Estimates, from a fitted model

For each compound: ML-estimated elastic constant C44 [GPa]; ML-estimated bulk modulus [GPa]; ML-estimated Debye temperature θ_D [kelvin]; ML-estimated thermal conductivity [W/(m K)]
europium titanium niobium oxide (EuTi₀.₈₁Nb₀.₁₉O₃) = 100 174 507 2.69
cadmium iodide (CdI) = 9 20.0 123 0.74
Al-Co-W-Ir compound Al₀.₈Co₆.₃₂W₀.₈₃₆Ir₀.₀₄₄ = 160 208 453 19.9
strontium calcium europium selenide (Sr₁₂Ca₃EuSe₁₆) = 24 48.4 254 2.65
BrCu₂Mn = 22 54 200 8.2
Ti-Hf compound Ti₀.₉₆Hf₀.₀₄ = 48 105 381 18.4
Ba₀.₈Eu₀.₂IF = 16 33.2 177 1.00
Sn0.95Hf0.05 = 21 53 202 23.7
Ru-Co compound Ru₀.₂₅Co₀.₇₅ = 120 203 440 48.1
C₀.₂₅N₀.₇₅ = 5.9 12.5 287 7.8
tetragonal Al-Hg compound Al₀.₉₅Hg₀.₀₅ (I4/mmm, No. 139) = 31 75 394 111
VGaO4 = 50 111 514 3.86
TiGeO4 = 90 215 675 4.97
Ge₆MgO₁₄SiSr₃ = 36 74 399 1.62
potassium silver chromium oxide (K₃AgCr₂O₈) = 12 34.1 257 1.14
Sb₄.₄₉Te₂.₅₁Mo₃ = 71 102 276 3.40
Lu₀.₂₅Tb₀.₇₅Y₂ClO₄ = 45 106 382 2.92
niobium nitride (Nb₃N) = 90 234 397 18.0
yttrium iridium ruthenium oxide (Y₂Ir₃Ru₁₁O₃₁) = 90 249 491 7.2
P-3m1 Li(RbO)2 = 7.0 31.0 218 1.45
Ru-Rh compound Ru₀.₅₃Rh₀.₄₇ = 160 285 491 99
terbium zirconium oxide (Tb₂Zr₄O₁₁) = 90 161 508 2.54
Ba₂Be₃CoMoO₉ = 41 86 408 2.01
tantalum tin bromide (Ta₂.₈₂Sn₀.₉Br₀.₁₈) = 58 171 242 8.2
Pt0.99Ni0.01 = 80 290 239 63
Cu0.95Au0.05 = 74 146 328 271
cubic cobalt iron oxide (Co₀.₃₂Fe₂.₆₈O₄) (Fd3̄m, No. 227) = 74 187 541 6.9
Ca₀.₀₁Lu₀.₁₉₆Mg₀.₀₁Mn₀.₇₈₄CO₃ = 39 110 467 2.93
Fe-Hf-Ti compound Fe₂Hf₀.₅₈Ti₀.₄₂ = 80 181 406 14.0
Rh-Sn compound Rh₅Sn₇ = 58 128 277 11.7
Na0.95Rb0.05O1.87 = 9 27.2 327 1.89
Rh-Pt compound Rh₀.₉₉Pt₀.₀₁ = 180 270 490 150